SrYBS₄ (No. 11) was studied in ML-r²SCAN, where its mean electron mass equals 0.79 electron masses.